Predictions of a model fitted to DFT for materials that may not exist (not simulated directly)

At the ML-r2SCAN+rVV10 level, amorphous Al41Si42La12Ti5 oxynitride with 46% N (remark: a learned potential made the glass) shows a dens. of 3.61 g/cm^3.
At the ML-r2SCAN+rVV10 level, amorphous Sr60Ta40 oxide (remark: a learned potential made the glass) shows a dens. of 6.01 g/cm^3.
According to ML-r2SCAN+rVV10, amorphous Si23Ti6.4K4.3Ge1.8O64.5 (remark: a learned potential made the glass) has a dens. of 2.47 g/cm^3.
At the ML-r2SCAN+rVV10 level, amorphous Zr–Hf–Al–O–N (23.7 at.% Zr, 9.3 at.% Hf, 2.9 at.% Al, 52 at.% O and 12.2 at.% N) (remark: a learned potential made the glass) shows a dens. of 6.53 g/cm^3.